Surrogate-model predictions (not first-principles results).

Compound; Space group; Method; Plasma frequency [eV]
Sc-Pd-Zn compound Sc3Pd2Zn; P4/mmm; ML-r2SCAN; 5.0
holmium molybdenum carbide HoMoC4; Pbam; ML-r2SCAN; 2.8